a-Si0.52Na0.3B0.18O1.46 | ML-r2SCAN+rVV10 (remark: a learned potential made the glass) | density 2.25 g/cm³
rhombohedral Bi2TeSe2 in R-3m, tellurium-site vacancy (V_Te), in the growth environment that most promotes this defect | ML-r2SCAN+rVV10 with HSE06 band edges (remark: further charges may be stable) | formation energy with Fermi level in mid gap 0.96 eV
amorphous Mg59Sb41 oxynitride with 40% N | ML-HSE06 (remark: a learned potential made the glass) | predicted gap with tail states 2.85 eV
TiAl (101) [P4/mmm]/V3Sb (100) [Pm-3n], lattice match 4 | ML-r2SCAN+rVV10 (remark: this method failed a lab check) | work of separation 3.53 J/m²
tetragonal NiBiSr2O6 in I4/m | ML-r2SCAN+U | electron effective mass 1.09 electron masses
VPt2/GaAs (110) contact | ML-r2SCAN with HSE06 band edges (remark: this method failed a lab check) | electron barrier 0.62 eV
orthorhombic In9Mn7 in Pmm2, Mn_In–In_Mn double antisite, charge: 0 | ML-r2SCAN | energy to exchange two nearby atoms 0.53 eV
K2ZrSi2O7 in C2/c | ML-HSE06 | electronic permittivity 2.81
orthorhombic Ca5Si2As6 in Pbam | ML-r2SCAN | bulk modulus 51.2 GPa
monoclinic Mg2Li3SbO6 in C2/m, substitutional lanthanum impurity at the oxygen site (La_O), in the growth environment that most promotes this defect | ML-r2SCAN with HSE06 band edges (remark: further charges may be stable) | formation energy with Fermi level in mid gap 5.74 eV
tetragonal YbCaCs2Sb2 in P-4m2, (001) facet | ML-r2SCAN | ionization energy 1.29 eV
orthorhombic BiRb5O4 in Pmmn | ML-HSE06 | predicted band gap 3.12 eV
Sn4C in Cmcm, (111) surface | ML-r2SCAN | surface energy 0.52 J/m²
rhombohedral Be3Ta in R-3m, (01-12) facet | ML-r2SCAN | work function 4.41 eV
Pt (111) [Fm-3m]/LiB3O5 (210) [Pna21] | ML-r2SCAN+rVV10 (remark: this method failed a lab check) | work of separation 0.64 J/m²
tetragonal AlAgSe2 in I-42d, substitutional cobalt impurity at the aluminum site (Co_Al) | ML-r2SCAN with HSE06 band edges (remark: further charges may be stable) | transition level above valence band (0/-1) 0.81 eV
orthorhombic Ga2AlN3 in Cmc21, aluminum-site vacancy (V_Al) | ML-HSE06 (remark: further charges may be stable) | transition level above valence band (0/-1) 1.82 eV
β-Al1.5In0.25Ga0.25O3/β-Al0.75In0.5Ga0.75O3 heterojunction, (−201) orientation, at the in-plane lattice constant of β-Ga2O3 | an ML model of a dielectric-dependent hybrid + SOC (remark: this method failed a lab check) | hole barrier from the first layer into the second -0.50 eV
FeC2NH2Br in P-1 | ML-r2SCAN+rVV10 | electron effective mass 11.9 electron masses
tetragonal NbTiLaKO6 in I4/mmm | ML-r2SCAN (remark: without LO-TO splitting) | highest zone-center phonon 762 cm⁻¹
Sc₃RhO₆ in R3̄, Dy at the Rh position | an ML model of the study of a defect (r2SCAN, against HSE06's band edges) (remark: further charges may be stable) | defect's formation energy in mid-gap, under the growth that favours it 0.70 eV
amorphous B70H17Si10O3 at 2.177 g/cm³ | ML-r2SCAN+rVV10 (remark: a learned potential made the glass) | formation energy 0.07 eV/atom
P-31c Ti6O(0001) on Pmn21 Cu2CdSiS4(010) | ML-r2SCAN+rVV10 with HSE06 band edges (remark: this method failed a lab check) | electron barrier 1.09 eV
monoclinic Ba2CaB2O6 in C2/m, neutral oxygen-site vacancy (V_O), in the oxygen-rich limit | ML-r2SCAN | formation energy 6.53 eV